Crystal & Method & Remark & Result \\
\hline
amorphous Ti0.7Al0.3O1.85/GaN interface & ML-r²SCAN with hybrid band edges & a learned potential made the glass; this method failed a lab check & conduction band discontinuity (Ti0.7Al0.3O1.85 relative to GaN) 0.94 eV \\
amorphous Si0.9Al0.1O1.19N0.51/1L-MoS2 interface & ML-r²SCAN with hybrid band edges & a learned potential made the glass; this method failed a lab check & conduction band discontinuity (Si0.9Al0.1O1.19N0.51 relative to MoS2) 2.66 eV \\
amorphous Sr0.8Hf0.2O1.2 on monolayer WSe2 & ML-r²SCAN with hybrid band edges & a learned potential made the glass; this method failed a lab check & conduction band discontinuity (Sr0.8Hf0.2O1.2 relative to WSe2) 2.76 eV \\
amorphous La0.6Al0.4O1.5/1L-MoSe2 interface & ML-r²SCAN with hybrid band edges & a learned potential made the glass; this method failed a lab check & conduction band discontinuity (La0.6Al0.4O1.5 relative to MoSe2) 3.10 eV \\
amorphous SixTi1−xO2 (x = 0.6)/1L-MoS2 interface & ML-r²SCAN with hybrid band edges & a learned potential made the glass; this method failed a lab check & conduction band discontinuity (Si0.6Ti0.4O2 relative to MoS2) 1.36 eV \\
amorphous Ge0.7Si0.3O2 on monolayer MoS2 & ML-r²SCAN with hybrid band edges & a learned potential made the glass; this method failed a lab check & conduction band discontinuity (Ge0.7Si0.3O2 relative to MoS2) 1.42 eV \\
amorphous Si0.8Mg0.2O1.8/1L-MoSe2 interface & ML-r²SCAN with hybrid band edges & a learned potential made the glass; this method failed a lab check & conduction band discontinuity (Si0.8Mg0.2O1.8 relative to MoSe2) 2.43 eV \\
amorphous Ga0.8Si0.2O1.16N0.29 on GaN & ML-r²SCAN with hybrid band edges & a learned potential made the glass; this method failed a lab check & conduction band discontinuity (Ga0.8Si0.2O1.16N0.29 relative to GaN) 0.82 eV \\